Estimates, from a fitted model

# ML-estimated shear sound velocity [km/s]; ML-estimated highest Γ-point phonon frequency [cm⁻¹]; ML-estimated thermal conductivity κ [W/(m K)]; ML-estimated bulk modulus [GPa]; ML-estimated average volume per atom [Å³/atom]
manganese niobium germanide Mn4Nb4Ge7: 3.30 325 4.5 151 14.98
LaNi2P1.59Ge0.41: 3.05 332 13 121 15.84
Gd0.47Ti0.53 intermetallic: 2.04 180 10 56 24.5
samarium indium sulfide SmInS3 [#62]: 2.40 333 1.1 78 21.9
niobium cobalt antimonide NbCoSb [#216]: 2.85 251 11 157 17.36
europium zinc nitride Eu2ZnN2 [#194]: 2.60 510 3.0 86 17.60
Sr5Ti3Mn2O15: 4.46 740 4.6 159 11.61
sodium titanium selenide NaTi3Se6 [#164]: 2.09 309 1.3 39.7 22.1